Surrogate-model predictions for real and hypothetical materials:

- Ba2ZnAs2 (010) (Ibam) deposited on zinc germanium phosphide (101) (I-42d): ML-r2SCAN+rVV10 with HSE06 band edges ΔEc (film relative to the substrate) -0.42 eV
- La-Pt compound La2Pt (No. 164): ML-r2SCAN absorption cross section per unit volume of a small sphere in water from 700 to 1350 nm 5.16 μm²/μm³